Surrogate-model predictions for known or invented materials:

- amorphous Ge<sub>53</sub>Te<sub>47</sub>: ML-r²SCAN+D3 (remark: a learned potential made the glass) formation energy 0.07 eV/atom
- orthorhombic lanthanum lutetium oxide (100) on tetragonal actinium oxybromide (001): ML-r²SCAN+rVV10 with HSE06 band edges valence offset (film less substrate) 0.57 eV
- Ga<sub>0.9375</sub>In<sub>0.0625</sub>As/Ga<sub>0.1875</sub>Al<sub>0.8125</sub>As heterojunction, (110) orientation, at the in-plane lattice constant of Ge: ML-HSE06+SOC (remark: this method failed a lab check) hole barrier from the first layer into the second 0.51 eV
- Be4 P1 Pt5(221) [Cmmm]: ML-RPBE adsorption energy of CO by RPBE -0.97 eV
- In<sub>0.6875</sub>Ga<sub>0.3125</sub>As<sub>0.625</sub>P<sub>0.375</sub>/indium arsenide heterojunction, (001) orientation, at the in-plane lattice constant of InAs: ML-HSE06+SOC (remark: this method failed a lab check) hole barrier from the first layer into the second 0.04 eV
- CaTi gate on a-HfO<sub>2</sub>, with 2 interfacial O atoms per nm²: ML-r²SCAN (remark: a learned potential made the glass) unrelaxed work of separation 3.43 J/m²
- Al1 Rh1 Si1(110) [F-43m]: ML-RPBE adsorption energy of H by RPBE -0.25 eV
- N dissolved in Co (hcp) at 800 K: ML-r²SCAN free energy of segregation to grain boundaries -0.49 eV